A fitted model's guesses for possibly hypothetical materials (not first-principles results):

ML-r2SCAN with hybrid band edges gives the InAs–a-La0.5Si0.5O1.5N0.17 interface (remark: a learned potential made the glass; this method failed a lab check) a conduction band offset of La0.5Si0.5O1.5N0.17 with respect to InAs of 3.85 eV.
ML-r2SCAN with hybrid band edges predicts that the GaN–a-Zr0.8Sm0.2O1.38N0.35 interface (remark: a learned potential made the glass; this method failed a lab check; 4f levels left out) has a conduction band offset of Zr0.8Sm0.2O1.38N0.35 with respect to GaN of 0.95 eV.
ML-r2SCAN with hybrid band edges gives the GaP–a-Mg0.9Hf0.1O1.1 interface (remark: a learned potential made the glass; this method failed a lab check) a conduction band offset of Mg0.9Hf0.1O1.1 with respect to GaP of 1.08 eV.
ML-r2SCAN with hybrid band edges gives amorphous Si0.7Nb0.3O2.15 on GaN (remark: a learned potential made the glass; this method failed a lab check) a conduction band offset of Si0.7Nb0.3O2.15 with respect to GaN of 1.89 eV.